tetragonal Sr$_2$Rh$_4$ZnAs$_3$ (space group P-4m2), (0 0 1)-oriented surface by ML-DFT (r2SCAN) → E$_{ad}$ of Cl using r²SCAN -2.48 eV
tetragonal Pt$_5$AlP (space group P4/mmm), (1 0 1)-oriented surface by an ML model of the study of adsorption in HSE06+D4 (starting from r²SCAN's structures) → hydrogen adsorption energy E$_{ads}$ at the HSE06-D4 level -0.78 eV
orthorhombic OsRhAl$_3$ (space group Cmcm), (0 0 1)-oriented surface by ML-DFT (r2SCAN) → CO adsorption energy (r2SCAN) -2.33 eV
Ba2GdNbO6 (space group I4/m), (112) surface by an ML model of the study of adsorption in HSE06 (starting from r²SCAN's structures) → CO adsorption energy (HSE06) -0.68 eV
orthorhombic Sc$_2$Pd$_8$Si (space group Immm), (1 0 0)-oriented surface by ML-RPBE → N adsorption energy (RPBE) 0.24 eV
Hf2Rh6B (space group Fm-3m), (111) surface by ML-RPBE → C adsorption energy (RPBE) 1.87 eV
tetragonal MgFe$_2$P$_2$ (space group I4/mmm), (1 0 0)-oriented surface by ML-RPBE → C adsorption energy (RPBE) 2.40 eV
orthorhombic ZrBiS (space group Immm), (0 1 1)-oriented surface by an ML model of the study of adsorption in HSE06 (starting from r²SCAN+rVV10's structures) → E$_{ads}$(H) from HSE06 0.29 eV